Estimated by a model fitted to DFT

compound	theory	remark	W_sep [J/m2]
CsCl-type PrMg(111)/tetragonal KAgO(101)	estimated r2SCAN+rVV10	this method failed a lab check: work of separation	1.26
tetragonal MoSi2(110)/hexagonal SrPd5(0001)	estimated r2SCAN+rVV10	-	4.05
body-centered cubic W(100)/monoclinic NbSe3(001)	estimated r2SCAN+rVV10	-	2.84
P63/mmc NbSe2(0001) on P6222 NbSi2(0001)	estimated r2SCAN+rVV10	-	1.35
hexagonal NbB2(10-11)/hexagonal Ru(10-10)	estimated r2SCAN+rVV10	-	4.92
tetragonal Fe2B(001)/body-centered cubic Li(110)	estimated r2SCAN+rVV10	-	2.6
B2 LiTl(110)/β-DyH2(110)	estimated r2SCAN+rVV10	-	1.02
S-ended 211 MAX-structured Ti2SC(0001)–Ce(111) interface	estimated r2SCAN+rVV10	this method has passed no lab check, and failed one on pairs that react	2.89
I-42d AgGaS2(103) on P-3m1 MgBe2N2(10-11)	estimated r2SCAN+rVV10	-	0.48
monoclinic SrAl4O7(001)/cubic perovskite RbCaF3(110)	estimated r2SCAN+rVV10	-	1.97
Pnma Mg2SiO4(100) on Fm-3m PbTe(100)	estimated r2SCAN+rVV10	-	0.62
cubic ScB12(110)/orthorhombic Sc2S3(001)	estimated r2SCAN+rVV10	this method failed a lab check: work of separation	1.75
I-43d Cu15Si4(100) on I4/mmm HfH2(112)	estimated r2SCAN+rVV10	-	2.63
rhombohedral CuInO2(01-12)/cubic K2PdCl6(111)	estimated r2SCAN+rVV10	-	0.79
D03 LaMg3(111)/rhombohedral Bi(0001)	estimated r2SCAN+rVV10	-	1.5
orthorhombic Rb2Se3(010)/cubic Cu3NbS4(110)	estimated r2SCAN+rVV10	-	0.68
γ-Ni(110)/orthorhombic SnS(100)	estimated r2SCAN+rVV10	this method failed a lab check: work of separation	1.77
orthorhombic PtSi(101)/orthorhombic IrGe(011)	estimated r2SCAN+rVV10	-	2.5
rhombohedral RbLaO2(10-14)/cubic BeSe(110)	estimated r2SCAN+rVV10	-	0.46
cubic HoTl(110)/rhombohedral RbDyO2(10-14)	estimated r2SCAN+rVV10	this method failed a lab check: work of separation	1.23
tetragonal FePt(100)/trigonal PtSe2(0001)	estimated r2SCAN+rVV10	-	1.84
Pm-3m PdCu3(100) on P63/mmc Ti(0001)	estimated r2SCAN+rVV10	-	4.72
face-centered cubic Pd(111)/monoclinic CoGe(110)	estimated r2SCAN+rVV10	-	3.61
cubic ThN(100)/hexagonal MnAs(10-10)	estimated r2SCAN+rVV10	-	1.67
rock salt-structured MgO(110)–Pb(001) interface	estimated r2SCAN+rVV10	this method failed a lab check: a work of adhesion's change between two substrates	0.79
La(111) on Ta-ended TaN(0001) (ε-TaN structure)	estimated r2SCAN+rVV10	this method has passed no lab check, and failed one on pairs that react	3.53
Pm-3n V3Si(110) on Fm-3m SrO(100)	estimated r2SCAN+rVV10	this method failed a lab check: work of separation	1.51
hexagonal Hf2S(0001)/FeB-type TiB(210)	estimated r2SCAN+rVV10	-	3.79
trigonal Co2AlSi2(0001)/cubic V3Ge(111)	estimated r2SCAN+rVV10	-	4.72
cubic GeTe(100)/cuprite Cu2O(110)	estimated r2SCAN+rVV10	-	1.23
tetragonal TaMoN(001)/cubic SrHg(100)	estimated r2SCAN+rVV10	-	1.39
tetragonal TiSb2(110)/cubic FeCo(110)	estimated r2SCAN+rVV10	-	3.07